Properties predicted by machine learning for possibly hypothetical materials (not first-principles results)

When the (0 4 1) surface of SrFe5CuBAsRh3 (Cmcm) is calculated with ML-r²SCAN, the work function is 3.76 eV.
We ran ML-r²SCAN on the (0 1 1) surface of La2Pt2Ag (Immm) and found that its work function is 2.97 eV.
We ran ML-HSE06 + spin-orbit coupling on the Cd0.75Zn0.25Se/AlSb0.5As0.5 heterojunction, strained to In0.75Al0.25As (001) (remark: this method failed a lab check) and found that its conduction-band offset (AlAs0.5Sb0.5 minus Zn0.25Cd0.75Se) is 0.91 eV.
We ran ML-r2SCAN+U on Li2CoVO4F (Pnma) and found that its E_form is -2.35 eV per atom.